Estimated by a model fitted to DFT

We ran estimated r2SCAN+rVV10 on Mg₂Sn(110) on top of BaTe(100) and found that its separation work is 0.45 J/m2. We ran estimated r2SCAN+rVV10 on BeS(100) on top of ZnAl₂Se₄(100) and found that its separation work is 0.79 J/m2. When Pt₂Si(112) on top of TaN(101̄1) (P6̄2m) is calculated with estimated r2SCAN+rVV10, the separation work is 2.84 J/m2. When Pt(110) on top of BeTe(111)B is calculated with estimated r2SCAN+rVV10 (remark: this method failed a lab check: work of separation), the separation work is 2.47 J/m2. We ran estimated r2SCAN+rVV10 on Cu₃Au(111) on a HfC(110) substrate (remark: this method has passed no lab check, and failed one on pairs that react) and found that its ideal work of separation (W_sep) is 3.64 J/m2. When fcc Co(100) on top of GaF₃(101̄4) is calculated with estimated r2SCAN+rVV10 (remark: this method failed a lab check: work of separation), the separation work is 1.03 J/m2. We ran estimated r2SCAN+rVV10 on Fm-3m Cs2PbCl6(100) on P-43m Cu3VS4(100) and found that its separation work is 0.49 J/m2. When ZrTe(101̄1) on top of ZrIr₃(111) is calculated with estimated r2SCAN+rVV10, the separation work is 3.79 J/m2. When Ni₂In₃(0001) on top of Bi₄O₇(010) is calculated with estimated r2SCAN+rVV10 (remark: this method failed a lab check: work of separation), the separation work is 0.9 J/m2. We ran estimated r2SCAN+rVV10 on hexagonal Co(101̄0) on top of Be(0001) and found that its separation work is 4.19 J/m2. We ran estimated r2SCAN+rVV10 on CoPt(100) on top of TbHg(110) and found that its separation work is 3.95 J/m2. When LiPb(101̄1) on top of Ru(101̄0) is calculated with estimated r2SCAN+rVV10, the separation work is 2.64 J/m2.